# Predictions of a model fitted to DFT

[ML-HSE06 with spin–orbit coupling] junction between InAsP (81.25% P) and In0.0625Al0.9375As0.625Sb0.375, coherently strained to (001)-oriented InP: predicted energy gap of InAs0.1875P0.8125 = 1.16 eV
[ML-HSE06 with spin–orbit coupling] junction between Hg0.4375Cd0.5625S0.375Se0.625 and In0.25Al0.6875Ga0.0625As, coherently strained to (001)-oriented GaSb: predicted energy gap of Hg0.4375Cd0.5625S0.375Se0.625 = 0.72 eV
[ML-HSE06 with spin–orbit coupling] junction between Al0.6875Ga0.3125As0.4375P0.1875Sb0.375 and Hg0.0625Mg0.9375S0.8125Se0.1875, coherently strained to (110)-oriented Ge0.875Sn0.125: predicted energy gap of Al0.6875Ga0.3125As0.4375P0.1875Sb0.375 = 1.48 eV
[ML-HSE06 with spin–orbit coupling] Hg0.0625Zn0.9375Se0.5Te0.5/In0.75Al0.25As0.5625Sb0.4375 on GaAs(001): predicted energy gap of Hg0.0625Zn0.9375Se0.5Te0.5 = 1.71 eV